Learned estimates of DFT results (not calculations)

According to ML-r²SCAN, the V-Rh-Pt compound V4RhPt5 (space group #123) has an estimated energy band gap of 0.00 eV.
At the ML-r2SCAN+rVV10 with HSE06 band edges level, the 1L-ZrS2/Pt3Sn(111) interface (remark: this method failed a lab check) shows an n-type barrier height of 0.47 eV.
At the ML-r²SCAN level, F in Rh at 600 K shows a grain boundary segregation free energy of -1.39 eV.
According to ML-r2SCAN+D4, the (101) surface of CaCdTe2 (space group P-421m) has a surface energy σ of 0.42 J m-2.
At the ML-r2SCAN+rVV10 level, I4/mcm W5Si3(101) on top of Ia-3 Lu2O3(100) (remark: this method failed a lab check) shows a W_sep of 2.05 J m-2.
According to ML-r²SCAN, amorphous Zr84Si16 (remark: a learned potential made the glass) has a formation energy per atom of -0.22 eV atom⁻¹.
At the ML-r2SCAN+rVV10 level, In4GeTe4 (space group #217) shows a formation enthalpy of -0.33 eV atom⁻¹.
According to ML-r²SCAN, Re9Sb3IrRh6 (space group Fm-3m) has a Drude plasma frequency calculated with r2SCAN of 3.03 eV.
At the ML-r²SCAN level, Sr8Zr2GaRh3O18 (space group #1) shows a bulk modulus B0 of 129 GPa.
According to ML-r²SCAN, the (0001) surface of yttrium hafnium molybdenum oxide Y16Hf15MoO56 (space group #166) (from the bulk band edges) has an IP of 4.57 eV.
At the ML-HSE06 level, Ru vacancy in MgNbRuIn (space group F-43m) (remark: further charges may be stable) shows a charge-state transition level (0/-) referenced to the VBM of 0.57 eV.
At the ML-r2SCAN with HSE06 band edges level, a missing Mg atom in hafnium magnesium zirconium oxide Hf16Mg6ZrO40 (space group #8) (under the most favorable growth conditions for the defect) (remark: further charges may be stable) shows a defect formation enthalpy with the Fermi energy at midgap of 0.73 eV.
According to ML-r²SCAN, the (31-2) surface of Ta-Re-Co-Al compound Ta2ReCoAl2 (space group #12) has a work function Φ of 4.59 eV.
According to an ML model of a dielectric-dependent hybrid+SOC, the junction between Ba0.5Ca0.5TiO3 and LaGa0.25Y0.75O3, (001) orientation, at the in-plane lattice constant of SrTiO3 (remark: this method failed a lab check) has a valence band discontinuity ΔEv (positive if higher in the first layer) of 0.20 eV.
According to ML-r²SCAN, Ge2Ga2O7 (space group #31) has an estimated energy band gap of 3.05 eV.
According to ML-r2SCAN+rVV10 with HSE06 band edges, Be(0001) on a ThO2(110) substrate has an n-type barrier height of 3.42 eV.
According to ML-r2SCAN+rVV10, a-Al28.4Na9.9Si4.7O57 (remark: a learned potential made the glass) has a dens. of 2.73 g/cc.
According to ML-r²SCAN, the tantalum nickel boride Ta8Ni7B6 (space group #174) has a formation enthalpy of -0.53 eV atom⁻¹.
At the ML-r²SCAN level, the (11-1) CaZnGe2O6 surface (space group #15) shows a surface energy σ of 0.93 J m-2.
According to ML-PBEsol, the (101) surface of Nb2CuB2 (space group P4/mnc) has a work function Φ of 4.30 eV.
According to ML-r²SCAN, the (111) surface of Fe2Zn5Ga (space group Fmmm) has a work function Φ of 4.30 eV.
According to ML-HSE06, the barium tin fluoride BaSnF6 (space group #166) has an estimated energy band gap of 7.55 eV.
At the ML model of a dielectric-dependent hybrid+SOC level, the junction between CaSn0.75Ti0.25O3 and CaZr0.5Ti0.5O3, (001) orientation, at the in-plane lattice constant of BaTiO3 (remark: this method failed a lab check) shows a valence band discontinuity ΔEv (positive if higher in the first layer) of -0.27 eV.
According to ML-r2SCAN+rVV10 with HSE06 band edges, the F-43m ErNiSb(110)/P42/mnm TiO2(110) interface (remark: 4f levels left out) has a valence band discontinuity ΔEv (positive if higher in the film) of 3.08 eV.
According to ML-r²SCAN, B3GaSb4 (space group #215) has a mean κ_lat at 300 K with no phonon–isotope scattering (r2SCAN phonon BTE) of 80 W/mK.
According to ML-r2SCAN+U, Sr2CrSbO6 (space group P21/c) (remark: without LO-TO splitting) has a top zone-centre optical mode of 778 cm^-1.
At the ML-r²SCAN level, the dilute limit of Rh doping in Pt shows a ΔH_sol (elemental solute reference) of -0.20 eV.
According to ML-r²SCAN, a-Si29.1B3.8Y1.4O65.8 (remark: a learned potential made the glass) has an ε(0) of 4.09.
At the ML model of a dielectric-dependent hybrid+SOC level, NaSbO3/CaGeO3 on LaAlO3(001) (remark: this method failed a lab check) shows a conduction band discontinuity ΔEc (positive if higher in the second layer) of 0.99 eV.
At the ML-r2SCAN+rVV10 level, the 1L-GaS/Ti2CCl2 interface shows an energy per unit area to separate the interface into unrelaxed slabs of 0.23 J m-2.
At the ML-r²SCAN level, the (401) surface of strontium tin sulfide Sr2SnS4 (space group #11) shows a surface energy σ of 0.36 J m-2.
According to ML-r²SCAN, the (112) surface of Ni-Pt-Ga-Zn compound NiPt5GaZn (space group #123) has a work function Φ of 5.10 eV.